Surrogate-model predictions

{"compound": "Fd-3m TiW(110) [bcc (110)] on P63/mmc Co(10-11)", "method": "surrogate r2SCAN+rVV10", "work of separation [J/m²]": 5.35}
{"compound": "face-centered cubic Au (111) on a tetragonal MgSiAs2 (001) substrate", "method": "surrogate r2SCAN+rVV10", "remark": "this method failed a lab check: work of separation", "work of separation [J/m²]": 1.56}
{"compound": "cubic ThN (100) on a hexagonal BaAg5 (11-21) substrate", "method": "surrogate r2SCAN+rVV10", "work of separation [J/m²]": 1.53}
{"compound": "tetragonal HgCdTe2 (100) [zincblende (110)] on a cubic MgAl2O4 (110) substrate", "method": "surrogate r2SCAN+rVV10", "work of separation [J/m²]": 0.51}
{"compound": "cubic HfN (100) on a hexagonal BeO (11-20) substrate", "method": "surrogate r2SCAN+rVV10", "remark": "this method failed a lab check: work of separation", "work of separation [J/m²]": 2.56}
{"compound": "P42/mnm MoO2(100) on Fm-3m NiSi2(110)", "method": "surrogate r2SCAN+rVV10", "work of separation [J/m²]": 1.34}
{"compound": "fluorite-type PtIn2 (110) on a tetragonal FePt (001) substrate", "method": "surrogate r2SCAN+rVV10", "work of separation [J/m²]": 2.97}
{"compound": "sulvanite-type Cu3TaTe4 (110) on an orthorhombic SrZrO3 (001) substrate", "method": "surrogate r2SCAN+rVV10", "work of separation [J/m²]": 0.79}
{"compound": "P4/nmm NdOBr(001) on P-3m1 SrZn2As2(10-11)", "method": "surrogate r2SCAN+rVV10", "work of separation [J/m²]": 0.3}
{"compound": "Fe2P-type Pd2Si (11-21) on a CuAu-I-type MnPt (101) substrate", "method": "surrogate r2SCAN+rVV10", "work of separation [J/m²]": 3.07}
{"compound": "hexagonal PtSb (10-10) on a hexagonal HfB2 (11-20) substrate", "method": "surrogate r2SCAN+rVV10", "work of separation [J/m²]": 2.35}
{"compound": "hexagonal WB2 (10-12) on an orthorhombic CaAg (001) substrate", "method": "surrogate r2SCAN+rVV10", "work of separation [J/m²]": 2.38}
{"compound": "trigonal CaMg2As2 (0001) on a cubic NaF (100) substrate", "method": "surrogate r2SCAN+rVV10", "work of separation [J/m²]": 0.5}
{"compound": "hexagonal YCu5 (10-10) on a tetragonal Mo3B2 (100) substrate", "method": "surrogate r2SCAN+rVV10", "work of separation [J/m²]": 3.44}
{"compound": "hexagonal AuSn (10-11) on a rhombohedral LiPb (11-20) substrate", "method": "surrogate r2SCAN+rVV10", "work of separation [J/m²]": 1.24}
{"compound": "Pd(111) on Bi2O3(010) (bismite structure)", "method": "surrogate r2SCAN+rVV10", "remark": "this method failed a lab check: a work of adhesion's change between two substrates", "work of separation [J/m²]": 1.03}
{"compound": "hexagonal MgB2 (10-10) on a tetragonal CuInSe2 (110) substrate", "method": "surrogate r2SCAN+rVV10", "remark": "this method failed a lab check: work of separation", "work of separation [J/m²]": 1.49}
{"compound": "Os(0001) on Ti-ended Ti5Si3(0001) (Mn5Si3 structure)", "method": "surrogate r2SCAN+rVV10", "remark": "this method has passed no lab check, and failed one on pairs that react", "work of separation [J/m²]": 4.37}
{"compound": "cubic TiC (100) on an orthorhombic PtO2 (100) substrate", "method": "surrogate r2SCAN+rVV10", "remark": "this method failed a lab check: work of separation", "work of separation [J/m²]": 2.97}
{"compound": "Al (001) on top of FeB-type TiSi (210)", "method": "surrogate r2SCAN+rVV10", "remark": "this method has passed no lab check, and failed one on pairs that react", "work of separation [J/m²]": 2.16}
{"compound": "cubic YIr2 (110) on a β-Li3Sb (110) substrate", "method": "surrogate r2SCAN+rVV10", "remark": "this method failed a lab check: work of separation", "work of separation [J/m²]": 2.31}
{"compound": "P63/mmc PdTe(10-11) on Fm-3m NaCl(100)", "method": "surrogate r2SCAN+rVV10", "remark": "this method failed a lab check: work of separation", "work of separation [J/m²]": 0.23}
{"compound": "full-Heusler Co2MnAl (110) on a rhombohedral BaGeF6 (11-20) substrate", "method": "surrogate r2SCAN+rVV10", "remark": "this method failed a lab check: work of separation", "work of separation [J/m²]": 0.57}
{"compound": "orthorhombic Pd3Te2 (021) on a hexagonal LaGa2 (0001) substrate", "method": "surrogate r2SCAN+rVV10", "work of separation [J/m²]": 2.7}
{"compound": "cubic SrTl (110) on a cubic BaO (100) substrate", "method": "surrogate r2SCAN+rVV10", "remark": "this method failed a lab check: work of separation", "work of separation [J/m²]": 0.67}
{"compound": "Pnma NiSi(111) on Pnma ThS2(100)", "method": "surrogate r2SCAN+rVV10", "remark": "this method failed a lab check: work of separation", "work of separation [J/m²]": 1.31}
{"compound": "cubic Ta3Al2C (100) on a tetragonal ZrSiS (001) substrate", "method": "surrogate r2SCAN+rVV10", "work of separation [J/m²]": 1.86}
{"compound": "cubic TmMg (100) on a Mn5Si3-type Ti5Si3 (0001) substrate", "method": "surrogate r2SCAN+rVV10", "work of separation [J/m²]": 2.91}
{"compound": "orthorhombic CuSe2 (010) on a SiO2 (001) [I-42d] substrate", "method": "surrogate r2SCAN+rVV10", "remark": "this method failed a lab check: work of separation", "work of separation [J/m²]": 0.88}
{"compound": "R-3m Ti5Al2C3(0001) on P63/mmc Pt2B(0001)", "method": "surrogate r2SCAN+rVV10", "work of separation [J/m²]": 6.09}
{"compound": "hexagonal La (0001) on a rhombohedral RbTmO2 (10-14) substrate", "method": "surrogate r2SCAN+rVV10", "remark": "this method failed a lab check: work of separation", "work of separation [J/m²]": 1.32}
{"compound": "R-3m PtTe(0001) on Fd-3m MgCu2(100)", "method": "surrogate r2SCAN+rVV10", "work of separation [J/m²]": 1.34}